Surrogate-model predictions

compound; space group; system; method; result
HfO2; Pca21; silver–nitrogen defect pair (AgHf–NO); surrogate HSE06 hybrid DFT; association energy for Fermi energy at mid-gap (positive if bound) -0.49 eV
SiC; P63mc; Ta migration by the interstitial mechanism, 4H, charge +1; surrogate r2SCAN meta-GGA; migration barrier 2.31 eV